orthorhombic Ca3Fe6Sb4As2 in Immm; ML-HSE06; predicted band-gap energy: 0.0 eV
monoclinic MgMnSb2O7 in P21/c; ML-HSE06; predicted band-gap energy: 2.0 eV
orthorhombic CsRb2OF in Pna21; ML-HSE06; predicted band-gap energy: 2.5 eV
cubic ordered Ga0.875Al0.125Te in F-43m; an ML model of an optimally tuned hybrid with spin-orbit coupling; predicted band-gap energy: 1.3 eV